Output of a DFT surrogate

ML-DFT-r2SCAN run on YFGa (I4/mmm), (001) surface finished: H adsorption energy (r2SCAN) = -0.22 eV
ML-HSE06+SOC run on MgSe/InP0.375As0.625 interface grown on InP(001) (remark: this method failed a lab check) finished: CBO (second layer relative to the first layer) = -1.06 eV
ML-r²SCAN+U run on O6SSr4 (C2/c), (11-1) slab, from the bulk band edges finished: valence band maximum below the vacuum level = 3.63 eV
ML-HSE06 on a learned potential's paths run on CaLaO4Sc (Pnma), Ca vacancy migration, ion charge: 2, path: the easiest finished: migration energy = 1.14 eV
ML-r²SCAN and r²SCAN+rVV10 run on O5PdS2 (C2/c) finished: static relative permittivity = 5.54
ML-HSE06+SOC run on Ge0.90625Si0.09375/Hg0.125Zn0.875S0.0625Se0.9375 interface grown on GaAs0.9375P0.0625(001) (remark: this method failed a lab check) finished: VBO (first layer relative to the second layer) = 1.24 eV
ML-DFT-r2SCAN run on La3Se4/AlN (000-1) metal-semiconductor junction finished: interface energy = 1.88 J/m²
ML-r²SCAN+rVV10 with HSE06 band edges run on body-centered tetragonal In (101)/β-YSF (0001) contact (remark: this method failed a lab check) finished: electron Schottky barrier = 0.64 eV
ML-DFT-r2SCAN run on HfMg2O4 (I4/mmm) (remark: without LO-TO splitting) finished: ω_max(Γ) = 709 cm-1
ML-DFT-r2SCAN run on F5GaSr (P2_12_12_1) finished: elastic shear modulus = 28.8 GPa
ML-DD-RSH-CAM run on Mg4CdS5 (I-4m2), Al on Mg's site (remark: further charges may be stable) finished: charge-state transition level (+/0) referenced to the VBM = 4.64 eV
ML-RPBE run on Ac3TbIn11Po (F-43m), (100) surface finished: oxygen adsorption energy calculated with the RPBE functional = -1.31 eV
ML-DFT-r2SCAN run on glassy yttrium hafnium magnesium oxynitride (Y0.45Hf0.29Mg0.26O1.14N0.25) (remark: a learned potential made the glass) finished: static dielectric constant ε0 = 18.5
ML-DFT-r2SCAN run on Au3Zr (P6/mmm) finished: elastic shear modulus = 44.2 GPa
ML-DFT-r2SCAN run on AlGe4Pt4Ti3 (R3m), (10-14) slab finished: workfunction = 4.42 eV
ML-r²SCAN+rVV10 run on benitoite-type BaTiSi3O9 (0001)/tetragonal Bi2O2Se (112) interface (remark: this method failed a lab check) finished: work per unit area to separate the interface into two free surfaces = 1.39 J/m²
ML-r²SCAN+U and HSE06 run on Ruddlesden–Popper FFeO3Sr2 finished: static relative permittivity = 16.7
ML-r²SCAN+rVV10 run on F24Ge3N2U3 (Cmmm) finished: electron effective mass = 42 mₑ
ML-DFT-r2SCAN run on ScPt/InAs (110) metal-semiconductor junction finished: interface energy = 0.23 J/m²
an ML model of a dielectric-dependent hybrid+SOC run on LaScO3/PbTiO3 interface grown on LaInO3(001) (remark: this method failed a lab check) finished: VBO (first layer relative to the second layer) = -1.05 eV
an ML model of the study of a defect (r²SCAN, against HSE06's band edges) run on Cu2S2Se2SiZn (C2), W_Cu center (remark: further charges may be stable) finished: formation energy of the defect with the Fermi level at mid-gap, under growth conditions that favour it = 4.53 eV
ML-r²SCANh run on NaHI2 (Pnnm) (remark: without LO-TO splitting) finished: ω_max(Γ) = 1000 cm-1
ML-r²SCAN and r²SCAN+rVV10 run on Se4SrY2 (I-42d) finished: high-frequency dielectric constant = 7.43
ML-r²SCAN with HSE06 band edges run on CoBe3S4 (P-43m), Co on S's site (remark: further charges may be stable) finished: charge-state transition level (0/-) referenced to the VBM = 2.39 eV